Machine-learning estimates, not calculations

| Formula | Functional | Remark | Result |
|---|---|---|---|
| Im-3m Na(110) on P4/mmm NbRu(111) | ML-estimated r2SCAN+rVV10 | - | work of interfacial separation 1.67 J m-2 |
| P42/ncm AuI(001) on P63/mmc MoS2(0001) | ML-estimated r2SCAN+rVV10 | - | work of interfacial separation 0.24 J m-2 |
| body-centered tetragonal In (110)/tetragonal BaAl2Te4 (100) interface | ML-estimated r2SCAN+rVV10 | this method failed a lab check: work of separation | work of interfacial separation 0.28 J m-2 |
| hexagonal La (0001)/rock-salt NaH (100) interface | ML-estimated r2SCAN+rVV10 | this method failed a lab check: work of separation | work of interfacial separation 0.73 J m-2 |
| P4132 Nb3Al2C(100) on Fd-3m TiW(100) [bcc (100)] | ML-estimated r2SCAN+rVV10 | - | work of interfacial separation 5.19 J m-2 |
| Hf (0001)/Pd2Si (0001) (Fe2P structure) interface | ML-estimated r2SCAN+rVV10 | this method has passed no lab check, and failed one on pairs that react | work of separation (WoS) 4 J m-2 |
| tetragonal VNi3 (101)/orthorhombic Bi2SiO5 (110) interface | ML-estimated r2SCAN+rVV10 | this method failed a lab check: work of separation | work of interfacial separation 2.84 J m-2 |
| fcc Ag (100)/hexagonal MnBi (10-10) interface | ML-estimated r2SCAN+rVV10 | - | work of interfacial separation 1.29 J m-2 |
| bcc Ta (111)/hexagonal Co (10-11) interface | ML-estimated r2SCAN+rVV10 | - | work of interfacial separation 4.3 J m-2 |
| tetragonal BaTiO3 (110)/orthorhombic Bi2GeO5 (110) interface | ML-estimated r2SCAN+rVV10 | - | work of interfacial separation 1.32 J m-2 |
| hexagonal Nb3Te4 (10-10)/hexagonal HfB2 (11-20) interface | ML-estimated r2SCAN+rVV10 | - | work of interfacial separation 2.66 J m-2 |
| P6/mmm BaAg5(0001) on R-3m SrSn2As2(0001) | ML-estimated r2SCAN+rVV10 | - | work of interfacial separation 0.93 J m-2 |
| R-3m KLaS2(10-11) on R-3m RbLuO2(10-14) | ML-estimated r2SCAN+rVV10 | - | work of interfacial separation 0.43 J m-2 |
| Rh(111) on TiSi-ended Ti5Si3(0001) (Mn5Si3 structure) | ML-estimated r2SCAN+rVV10 | this method has passed no lab check, and failed one on pairs that react | work of separation (WoS) 5.4 J m-2 |
| orthorhombic CaB2O4 (001)/zinc-blende ZnTe (110) interface | ML-estimated r2SCAN+rVV10 | - | work of interfacial separation 0.37 J m-2 |
| cubic Nb3Pt (100)/orthorhombic Nb3B4 (001) interface | ML-estimated r2SCAN+rVV10 | - | work of interfacial separation 4.58 J m-2 |
| orthorhombic Ir2Si (010)/orthorhombic Ti6Ge5 (010) interface | ML-estimated r2SCAN+rVV10 | - | work of interfacial separation 3.87 J m-2 |
| RuAl (110)/SnO (001) (litharge structure) interface | ML-estimated r2SCAN+rVV10 | this method failed a lab check: a work of adhesion's change between two substrates | work of separation (WoS) 1.58 J m-2 |
| Sr (001)/HfSi (111) (FeB structure) interface | ML-estimated r2SCAN+rVV10 | this method has passed no lab check, and failed one on pairs that react | work of separation (WoS) 1.52 J m-2 |
| orthorhombic SrNbO3 (100)/orthorhombic LaGaO3 (100) interface | ML-estimated r2SCAN+rVV10 | this method failed a lab check: work of separation | work of interfacial separation 3.07 J m-2 |
| P63/mmc Ta4AlC3(0001) on Fm-3m Cu(111) | ML-estimated r2SCAN+rVV10 | - | work of interfacial separation 4.33 J m-2 |
| hexagonal Ni3N (0001)/rhombohedral Al2O3 (0001) interface | ML-estimated r2SCAN+rVV10 | this method failed a lab check: work of separation | work of interfacial separation 2.13 J m-2 |
| Li (110)/ZrN (110) (rock salt structure) interface | ML-estimated r2SCAN+rVV10 | this method has passed no lab check, and failed one on pairs that react | work of separation (WoS) 2.3 J m-2 |
| Pna21 ZnCl2(010) on Fm-3m SrSe(100) | ML-estimated r2SCAN+rVV10 | - | work of interfacial separation 0.79 J m-2 |